Crystal	Symmetry	Theory	Result
BaCu2Se2	Pnma	ML-HSE06	high-frequency dielectric constant 7.81
TlGaS3	P2_1/c	ML-HSE06	high-frequency dielectric constant 5.77
Rb2TiMo3O12	P-31m	ML-r²SCAN	clamped-ion permittivity ε_∞ computed with the r2SCAN functional 3.36
B2As3P2HO16	P1	ML-r²SCAN	high-frequency dielectric constant 2.73
CaIn3AsTe4	P1	ML-r²SCAN	high-frequency dielectric constant 7.92
Cu2SrTeO6	R-3	ML-r²SCANh	high-frequency dielectric constant 3.77
In9Ga4BiP12	R3	ML-r²SCAN	clamped-ion permittivity ε_∞ computed with the r2SCAN functional 10.7
AgVF3	Pm-3m	ML-r²SCAN+U and HSE06	high-frequency dielectric constant 2.85